A fitted model's guesses for materials that may not exist

When Cs$_2$Nd$_2$TaNb$_3$O$_{14}$ (P2$_1$/c, #14) is calculated with ML-HSE06 hybrid DFT, the electronic permittivity is 3.81. When SrCa3N2Br2 (Pm) is calculated with ML-HSE06 hybrid DFT, the electronic permittivity is 4.36. When Sr14Y2Mg9Mo7O47 (P21) is calculated with ML-r2SCAN meta-GGA, the electronic permittivity is 4.33. We ran ML-HSE06 hybrid DFT on Cs$_2$LiAu$_3$(CN)$_6$ (P6$_3$/mmc, #194) and found that its electronic permittivity is 2.96.